compound; symmetry; theory; estimated VBM–CBM gap [eV]
C28H20Br2HgCd8O2; P-1; ML-HSE06; 2.90
GdAu2BiP; P-3m1; ML-HSE06; 0.00